These calculated values have been blurred a little, so none is exact

## orthorhombic hafnium oxide (HfO2) in #29, (Sc(Hf)–v(O)) defect complex
approximate DFT-HSE06 results
charge-state transition level (1-/3-) referenced to the VBM: 5.18 eV